Surrogate-model predictions

Within estimated r2SCAN, Be_int [+2] in zinc-blende GaSb is found to have a hopping barrier for long-range diffusion of 0.42 eV. Mobile interstitial Mg [+2] in ZnTe (F-43m) (zinc-blende) was studied in ML-estimated HSE06, where its diffusion barrier equals 0.77 eV. Cr migration by the interstitial mechanism in BN (P63/mmc) (hexagonal, charge 0) was studied in ML-r2SCAN, where its migration enthalpy equals 0.25 eV. Within ML-predicted HSE06, the Y_Sn–V_Sn complex, q = -5 in SnO2 (P42/mnm) (rutile) is found to have a rate-limiting migration barrier of 2.76 eV.